# Values estimated by a neural network for known or invented materials (not first-principles results)

With ML-r2SCAN+U, we obtain for a (221) slab of tetragonal calcium metatantalate (CaTa<sub>2</sub>O<sub>6</sub>) (space group P4<sub>2</sub>/mnm) (from the bulk band edges) an ionization energy of 7.27 eV. With ML-DFT-r2SCAN, we obtain for a (010) slab of orthorhombic trifluoroborane (BF<sub>3</sub>) (space group Pmmn) (from the bulk band edges) an ionization energy of 10.60 eV. Calculations on a hexagonal HoNb<sub>3</sub>O<sub>6</sub>(11-21) slab (space group P6<sub>3</sub>22) (from the bulk band edges) with ML-DFT-r2SCAN (remark: 4f levels left out) yield an ionization energy of 4.07 eV. With ML-DFT-HSE06, we obtain for a monoclinic NbMo<sub>2</sub>O<sub>6</sub>(111) slab (space group Pc) (from the bulk band edges) an ionization energy of 5.55 eV. Calculations on a (201) slab of orthorhombic Bi<sub>2</sub>O<sub>2</sub>(SO<sub>3</sub>) (space group Pnma) (from the bulk band edges) with ML-DFT-r2SCAN yield an ionization energy of 5.93 eV. Calculations on a tetragonal Sr<sub>2</sub>HfO<sub>4</sub>(001) slab (space group I4/mmm) (from the bulk band edges) with ML-DFT-HSE06 yield an ionization energy of 5.04 eV. With ML-DFT-HSE06, we obtain for a monoclinic CoThCl<sub>6</sub>(11-1) slab (space group P2<sub>1</sub>/c) (from the bulk band edges) an ionization energy of 8.35 eV. Calculations on the (100) surface of Sr2V2O7 (space group P-1) (from the bulk band edges) with ML-r2SCAN+U yield an ionization energy of 7.35 eV. Calculations on the (101) surface of AgPtInO4 (space group Imma) (from the bulk band edges) with ML-DFT-HSE06 yield an ionization energy of 5.66 eV. With ML-r2SCAN+U, we obtain for the (01-12) surface of Pb2CrOsO6 (space group R-3) (from the bulk band edges) an ionization energy of 4.38 eV. Calculations on a (010) slab of monoclinic tribarium tungstate (Ba<sub>3</sub>WO<sub>6</sub>) (space group P2<sub>1</sub>/c) (from the bulk band edges) with ML-DFT-r2SCAN yield an ionization energy of 5.38 eV. Calculations on the (221) surface of Mg3Ru2O7 (space group Cmc21) (from the bulk band edges) with ML-DFT-HSE06 yield an ionization energy of 5.85 eV. With ML-DFT-r2SCAN, we obtain for the (001) surface of IrP2O5 (space group P-1) (from the bulk band edges) an ionization energy of 5.94 eV. With ML-r2SCAN+rVV10, we obtain for the (013) surface of ZnGeAsP (space group I212121) (from the bulk band edges) an ionization energy of 5.15 eV. With ML-DFT-r2SCAN, we obtain for a rhombohedral CrRh<sub>3</sub>O<sub>6</sub>(01-15) slab (space group R3) (from the bulk band edges) an ionization energy of 5.75 eV. With ML-r2SCAN+rVV10, we obtain for a monoclinic FeTh<sub>2</sub>S<sub>5</sub>(110) slab (space group C2/c) (from the bulk band edges) an ionization energy of 5.25 eV. With ML-DFT-r2SCAN, we obtain for the (01-11) surface of La2O2(HfN2) (space group P-3m1) (from the bulk band edges) an ionization energy of 3.66 eV. Calculations on a tetragonal CsPb(116) slab (space group I4<sub>1</sub>/acd) (from the bulk band edges) with ML-DFT-HSE06 yield an ionization energy of 2.31 eV. With ML-DFT-HSE06, we obtain for a monoclinic YCuAgAuF<sub>9</sub>(110) slab (space group C2) (from the bulk band edges) an ionization energy of 8.09 eV. Calculations on the (10-2) surface of Na3InS3 (space group P21/c) (from the bulk band edges) with ML-DFT-r2SCAN yield an ionization energy of 4.87 eV. Calculations on the (11-26) surface of In2S3 (space group R-3) (from the bulk band edges) with ML-DFT-HSE06 yield an ionization energy of 6.83 eV. Calculations on a monoclinic LiBaGaN<sub>2</sub>(100) slab (space group P2<sub>1</sub>/c) (from the bulk band edges) with ML-DFT-HSE06 yield an ionization energy of 2.53 eV. Calculations on a monoclinic BaGeS<sub>3</sub>(001) slab (space group C2/m) (from the bulk band edges) with ML-r2SCAN+rVV10 yield an ionization energy of 5.09 eV. With ML-DFT-HSE06, we obtain for a tetragonal Ba<sub>2</sub>CdSi<sub>4</sub>B<sub>2</sub>O<sub>14</sub>(101) slab (space group I-42m) (from the bulk band edges) an ionization energy of 7.29 eV.